Approximate values from a learned model (not calculations).

## BAs (001)–Lu5Si3 interface
ML-r2SCAN results
areal energy density of the interface: 0.16 J/m2

## triclinic Sr3Li2Ni6O10 (P-1)
ML-r2SCAN and HSE06 results
electronic dielectric constant: 4.30

## tetragonal C4H11N9O8 (P4/mmm), native H interstitial, defect formation energy minimized over growth conditions
ML-r2SCAN with HSE06 band edges results
remark: further charges may be stable
defect formation enthalpy with the Fermi energy at midgap: 0.88 eV

## Cr3Si (111)/ZnPdF6 (01-12) junction
ML-r2SCAN+rVV10 results
remark: this method failed a lab check
work of interfacial separation: 4.59 J/m2

## TiVO3 (R3c)
ML-r2SCAN+U results
CBM effective mass: 4.0 mₑ

## Si0.36Y0.34Ta0.3O1.98 glass
ML-HSE06 results
remark: a learned potential made the glass
estimated electronic gap counting tail states: 5.16 eV

## rhombohedral Ge2Cl3F (R3c)
ML-HSE06 results
electronic dielectric constant: 3.35

## InAlP (In content 31.25%)/CdSSe (Se content 62.5%) heterojunction grown on GaP(110)
ML-HSE06 + SOC results
remark: this method failed a lab check
valence band discontinuity ΔEv (positive if higher in In0.3125Al0.6875P): -0.01 eV

## cubic Ca4Mn2Zn3Pt8Au5 (211) (F-43m)
ML-r2SCAN results
ΔE_ads(H2O) at the r²SCAN level: -0.87 eV

## orthorhombic LaNbRh2Sb2 (Pmn21)
ML-r2SCAN results
heat of formation: -0.89 eV/atom

## interface between Rh (001) and KCl (001)
ML-r2SCAN+rVV10 with HSE06 band edges results
n-type SBH: 2.60 eV

## NaSiON (Pna21)
ML-HSE06 results
estimated energy band gap: 5.45 eV

## SmCu4In (F-43m), (210) surface
ML-r2SCAN results
surface formation energy: 1.56 J/m2

## Ga0.12Ge0.56Te0.24S0.08 glass
ML-r2SCAN+rVV10 results
remark: a learned potential made the glass
elastic modulus: 52.4 GPa

## cubic Li6CdSb4Se10 (Fd-3m)
ML-r2SCAN results
CBM effective mass: 0.32 mₑ

## Mg4Te3Se (P-43m)
ML-HSE06 results
electronic dielectric constant: 4.83

## La3GaO6 (Cmc21), Pd on La's site, in the growth that favours it most
ML-r2SCAN with HSE06 band edges results
remark: further charges may be stable
defect formation enthalpy with the Fermi energy at midgap: 1.89 eV

## GaAs (001)–Pd interface
ML-r2SCAN results
areal energy density of the interface: -1.26 J/m2

## rhombohedral LiTaO3 (10-11) (R-3c), from the bulk band edges
ML-r2SCAN results
E_vac − E_VBM: 8.01 eV

## hexagonal Ni2MnBi (P-6m2)
ML-PBEsol results
intrinsic resistivity at 300 K: 18.7 micro-ohm cm

## orthorhombic Ca2NH (Pnma), substitutional S on the N site
ML-r2SCAN with HSE06 band edges results
remark: further charges may be stable
charge-state transition level (+/0) referenced to the VBM: 2.78 eV

## tetragonal Ba12Mg3Sn3O5 (I4/m), migration of the O interstitial, path: the easiest
ML-r2SCAN+rVV10 on a learned potential's paths results
barrier height for migration: 0.89 eV

## triclinic Rb12BaCu7Hg3O16 (P-1)
ML-r2SCAN+U results
effective hole mass: 16.5 mₑ

## tetragonal YMnRhGe2 (I-4m2)
ML-r2SCAN results
heat of formation: -0.80 eV/atom

## trigonal Rh3Al2 (01-11) (P-3m1)
ML-r2SCAN results
vacuum work function: 4.57 eV

## BaMoO4 (001) grown on GaP (100)
ML-r2SCAN+rVV10 with HSE06 band edges results
valence band discontinuity ΔEv (positive if higher in BaMoO4): -4.22 eV

## Cu2CdSiSe2S2 (C2), Al on Si's site
ML-HSE06 results
remark: further charges may be stable
acceptor ionization energy (0/−): 0.08 eV

## Sn0.53In0.41Ge0.06O1.795 glass
ML-r2SCAN with HSE06's shift results
remark: a learned potential made the glass; this method failed a lab check
estimated optical band gap (Tauc): 2.17 eV

## 4H-SiC (000-1)–RhSi interface
ML-r2SCAN results
areal energy density of the interface: 1.76 J/m2

## InAlAs (In content 25%)/GaAsSb (Sb content 81.25%) heterojunction grown on InP(001)
ML-HSE06 + SOC results
remark: this method failed a lab check
conduction band discontinuity ΔEc (positive if higher in GaAs0.1875Sb0.8125): -0.07 eV

## triclinic PtTe7Se32 (P1)
ML-r2SCAN+rVV10 results
shear modulus μ: 8.3 GPa

## tetragonal AgMg2InTe4 (I-42m)
ML-HSE06 results
electronic dielectric constant: 6.41